{"compound": "Ag2GaNa3S4", "space_group": "#2", "method": "ML-DFT (r2SCAN)", "high-frequency dielectric constant ε_∞": 4.76}
{"compound": "Mo6MgCl14", "space_group": "#148", "method": "ML-r²SCAN+rVV10", "electron band mass [m0]": 13.0}